Surrogate-model predictions (not simulated directly)

When tetragonal AsKO3 (P4mm) (temperature: 300) is calculated with ML-r²SCAN, the mean lattice thermal conductivity with one isotope of each element at 300 K by the Boltzmann equation in r2SCAN is 4.1 W/(m K).
We ran ML-r²SCAN on orthorhombic Ge24HN31 (Immm) and found that its mean lattice thermal conductivity with one isotope of each element at 300 K by the Boltzmann equation in r2SCAN is 34 W/(m K).
When Li4Ni3Ti3Nb2O16 (P1) (at 300 K) is calculated with ML-r2SCAN+U, the isotopically pure lattice thermal conductivity is 4.6 W/(m K).
When cubic SiSr2 (Fm-3m) (temperature: 300) is calculated with ML-r²SCAN, the mean lattice thermal conductivity with one isotope of each element at 300 K by the Boltzmann equation in r2SCAN is 5.4 W/(m K).
We ran ML-r²SCAN on K12PbTi11S30 (P1) (at 300 K) and found that its isotopically pure lattice thermal conductivity is 0.53 W/(m K).
When monoclinic Br3PTe (P2/c) is calculated with ML-r2SCAN+rVV10, the mean lattice thermal conductivity with one isotope of each element at 300 K by the Boltzmann equation in r2SCAN is 0.41 W/(m K).
We ran ML-r²SCAN on orthorhombic BCaN2Na (Pca21) (temperature: 300 K) and found that its isotopically pure lattice thermal conductivity is 3.11 W/(m K).
We ran ML-r²SCAN on orthorhombic CdCsNdS3 (Cmcm) and found that its mean lattice thermal conductivity with one isotope of each element at 300 K by the Boltzmann equation in r2SCAN is 1.30 W/(m K).
When CoMn3O8 (Iba2) (at 300 K) is calculated with ML-r2SCAN+U, the isotopically pure lattice thermal conductivity is 52 W/(m K).
We ran ML-r²SCAN on monoclinic AgCuFe2O4 (C2/c) (temperature: 300 K) and found that its isotopically pure lattice thermal conductivity is 12.4 W/(m K).
We ran ML-r2SCAN+rVV10 on IO2F (P212121) (at 300 K) and found that its isotopically pure lattice thermal conductivity is 1.99 W/(m K).
We ran ML-r²SCAN on Li2SiSn3P6 (P21/m) and found that its mean lattice thermal conductivity with one isotope of each element at 300 K by the Boltzmann equation in r2SCAN is 3.10 W/(m K).